Estimated by a model fitted to DFT

We ran surrogate r2SCAN on $\mathrm{Co_{i}}$ diffusion in 3C-SiC (charge state +1) and found that its migration barrier is 2.76 eV.
When $\mathrm{Pd_{i}}$ diffusion in rutile GeO$_{2}$ (charge state +2) is calculated with ML-predicted r2SCAN, the migration barrier is 1.04 eV.
We ran ML-predicted HSE06 on the $\mathrm{Co_{i}}$–$\mathrm{N_{i}}$ center in alpha-Al$_{2}$O$_{3}$ (remark: shallow levels aren't counted) and found that its (4+/3+) charge transition level above the VBM is 0.74 eV.
We ran ML-HSE06 on Nb on Si's site next to Ti on Si's site in beta-Si3N4 (P63/m) (remark: shallow levels aren't counted) and found that its (1-/2-) charge transition level above the VBM is 4.78 eV.
We ran surrogate HSE06 on Mn on Al's site next to Si on Al's site in wurtzite AlN (P63mc) and found that its association energy (positive means attraction) for ($\mathrm{Mn_{Al}}$-$\mathrm{Si_{Al}}$)$^{3+}$ from $\mathrm{Mn_{Al}}^{2+}$ + $\mathrm{Si_{Al}}^{1+}$ is -1.09 eV.
When $\mathrm{Zr_{i}}$ diffusion in fluorite-type CaF$_{2}$ (charge state +2) is calculated with ML-predicted HSE06, the migration barrier is 2.04 eV.
We ran surrogate HSE06 on Sb on B's site next to W on B's site in BN (F-43m) and found that its association energy (positive means attraction) for ($\mathrm{Sb_{B}}$-$\mathrm{W_{B}}$)$^{1+}$ from $\mathrm{Sb_{B}}^{0}$ + $\mathrm{W_{B}}^{1+}$ is 1.11 eV.
When $\mathrm{C_{i}}$ diffusion in zircon-type ZrSiO$_{4}$ (charge state +2) is calculated with ML-estimated r2SCAN, the migration barrier is 1.96 eV.